A fitted model's guesses for materials that may not exist (not simulated directly)

[ML-r²SCAN] TaWMoAl in P-1: bulk modulus K = 225 GPa